# Approximate values from a learned model for materials that may not exist

With ML-r²SCAN, we obtain for AlMn4Re3 (Pmmm) a G of 94 GPa. Calculations on As2Mg3P8Si5Zn2 (P3) with ML-r²SCAN yield a total (electronic + ionic) dielectric constant of 10.9. With ML-HSE, we obtain for a Br-on-Se substitution in B2BaSe6 (Cmce) (remark: further charges may be stable) a transition level ε(+1/0) measured from the VBM of 1.07 eV. Calculations on a dilute Al solute in Si (I41/amd) with ML-r²SCAN yield a heat of solution with respect to the pure elemental solute of 0.56 eV. Calculations on the (130) surface of IrO3Sr (Cmcm) with an ML model of the study of adsorption in HSE06+D4 (starting from r2SCAN's structures) yield an adsorption energy E_ads of H2O calculated using HSE06 with the D4 dispersion correction of -1.31 eV. With ML-r2SCAN+U on a learned potential's paths, we obtain for migration of the Bi interstitial in Bi2Fe2O5 (Cc) (ion charge: 3, path: the easiest) an activation energy for migration of 0.62 eV. Calculations on SrHfO3(010) [Pnma] on top of LiH(100) [Fm-3m] with ML-r2SCAN+rVV10 with HSE06 band edges yield a valence band offset (SrHfO3 relative to LiH) of -1.79 eV. With ML-r²SCAN, we obtain for HfPd2Sc3Sr3Zn8 (P-4) an E_form of -0.34 eV/atom. Calculations on Co13Al11 (P4/mmm) with ML-r²SCAN yield a G of 125 GPa. With ML-r²SCAN, we obtain for MgPdF6 (R-3) a hole effective mass mp* of 5.6 mₑ. With ML-r²SCAN, we obtain for AgAu4Sn2Y (R-3m) an ωp of 5.35 eV. With ML-r2SCAN+rVV10, we obtain for a-Si0.48Zr0.46Ti0.06O2 (remark: a learned potential made the glass) an E-modulus of 88 GPa.